Estimates from a network trained on simulations for possibly hypothetical materials (not first-principles results).

formula	space group	functional	result
tetragonal Cu1 Hf7 O9	P4/mmm	ML-r2SCAN meta-GGA	average linear thermal expansion coefficient at 300 K 7 ppm/K
tetragonal Al2 Ge1 Te1	I-42d	ML-r²SCAN+rVV10, quasi-harmonic to first order	r²SCAN orientation-averaged coefficient of linear thermal expansion at 300 K 6 ppm/K
trigonal Cs1 F6 Na1 Th1	P-3	ML-r2SCAN meta-GGA	average linear thermal expansion coefficient at 300 K 25 ppm/K
triclinic B3 C2 Fe1 La1 Zr1	P1	ML-r²SCAN, quasi-harmonic to first order	r²SCAN orientation-averaged coefficient of linear thermal expansion at 300 K 6 ppm/K